Properties predicted by machine learning for known or invented materials

- SrGeO2 (Pmc2_1, #26): ML-r²SCAN+rVV10 and r²SCAN polaronic hole mass 1.93 m0
- ScGaCO (P6_3mc, #186): ML-r2SCAN polaronic hole mass 0.85 m0
- SrSm2BeO5 (Ima2, #46): ML-r2SCAN polaronic hole mass 4.2 m0
- K5Sr4CaP5 (P-3m1, #164): ML-r2SCAN polaronic hole mass 1.92 m0
- CsMg(BF4)3 (R3c, #161): ML-r2SCAN polaronic hole mass 18.0 m0
- SrMgZn2O4 (I-42m, #121): ML-r2SCAN polaronic hole mass 4.6 m0
- Nb2Ni2InSb (P2_1, #4): ML-r2SCAN polaronic hole mass 1.07 m0
- Zn2HfO4 (Fd-3m, #227): ML-r2SCAN polaronic hole mass 4.4 m0
- Li4MgP2 (R-3m, #166): ML-r2SCAN polaronic hole mass 0.95 m0
- Ra2NbN3 (C2/c): ML-r2SCAN polaronic hole mass 4.5 m0
- Zr3SiTe4O4 (Cmc2_1, #36): ML-r²SCAN+rVV10 and r²SCAN polaronic hole mass 0.74 m0
- RaPr2ZnO5 (I4/mcm): ML-r2SCAN polaronic hole mass 3.34 m0
- Rb2Ba3Ag2Sb2S10 (C2/m, #12): ML-r²SCAN+rVV10 and r²SCAN polaronic hole mass 2.85 m0
- Bi4TeSe2O3 (I-4, #82): ML-r²SCAN+rVV10 and r²SCAN polaronic hole mass 1.03 m0
- GaSiS (R-3m, #166): ML-r²SCAN+rVV10 and r²SCAN polaronic hole mass 0.46 m0
- KCeAuS4 (P2_1, #4): ML-r²SCAN+rVV10 and r²SCAN polaronic hole mass 2.15 m0
- BaSrAu4O8 (I-4, #82): ML-r2SCAN polaronic hole mass 6.9 m0
- Pd2GeS3 (Cc, #9): ML-r2SCAN polaronic hole mass 1.08 m0
- Pd4SeS3O12 (P321, #150): ML-r²SCAN+rVV10 and r²SCAN polaronic hole mass 4.4 m0
- Ba3Na2S4 (C2/m, #12): ML-r²SCAN+rVV10 and r²SCAN polaronic hole mass 2.95 m0
- YVO4 (P2/c, #13): ML-r2SCAN polaronic hole mass 5.5 m0
- La2In3Ag3Ge3Bi2Se18 (P-1, #2): ML-r²SCAN+rVV10 and r²SCAN polaronic hole mass 1.48 m0
- KTmTe2 (R-3m, #166): ML-r²SCAN+rVV10 and r²SCAN polaronic hole mass 0.61 m0
- RbAlO2 (P3c1, #158): ML-r2SCAN polaronic hole mass 11.9 m0